Estimated by a model fitted to DFT

Cr2AlC(0001) (P63/mmc)/NbGe2(10-10) (P6222)
functional: ML-estimated r2SCAN+rVV10
W_sep: 3.88 J/m²

Ir(110) (Fm-3m)/Ir3Ge7(100) (Im-3m)
functional: ML-estimated r2SCAN+rVV10
W_sep: 3.93 J/m²

I4/mmm NbPd3(001) on Fd-3m LuIr2(100)
functional: ML-estimated r2SCAN+rVV10
W_sep: 5.14 J/m²

V(110) on InTaO4(−111) (wolframite structure)
functional: ML-estimated r2SCAN+rVV10
remark: this method failed a lab check: a work of adhesion's change between two substrates
W_sep: 3.05 J/m²

YPt3(110) (Pm-3m)/CaCN2(11-20) (R-3m)
functional: ML-estimated r2SCAN+rVV10
remark: this method failed a lab check: work of separation
W_sep: 1.55 J/m²

Ba2Nb5O9(001) (P4/mmm)/CdO(100) (Fm-3m)
functional: ML-estimated r2SCAN+rVV10
remark: this method failed a lab check: work of separation
W_sep: 1.39 J/m²

InBr(010) (Cmcm)/HfO2(100) (Pca21)
functional: ML-estimated r2SCAN+rVV10
W_sep: 0.36 J/m²

Ti2AlN(0001) (P63/mmc)/MnTe(10-10) (P63/mmc)
functional: ML-estimated r2SCAN+rVV10
remark: this method failed a lab check: work of separation
W_sep: 2.29 J/m²

Rh(110) (Fm-3m)/HfN(100) (Fm-3m)
functional: ML-estimated r2SCAN+rVV10
W_sep: 3.76 J/m²

Y2C(10-14) (R-3m)/SnO2(110) (P42/mnm)
functional: ML-estimated r2SCAN+rVV10
remark: this method failed a lab check: work of separation
W_sep: 3.02 J/m²

Fm-3m NdTe(100) on F-43m ZnTe(110)
functional: ML-estimated r2SCAN+rVV10
remark: this method failed a lab check: work of separation
W_sep: 0.56 J/m²

MgPd(100) (Pm-3m)/ScVO4(110) (I41/amd)
functional: ML-estimated r2SCAN+rVV10
remark: this method failed a lab check: work of separation
W_sep: 1.44 J/m²